Machine-learning estimates, not calculations

Compound, Method, Remark, Ideal work of separation [J/m²]
Fm-3m YP(100) on P21/m ZrSe3(001), estimated r2SCAN+rVV10, this method failed a lab check: work of separation, 0.55
tetragonal Hf3Ge2(100) covered by cubic Al(111), estimated r2SCAN+rVV10, -, 2.79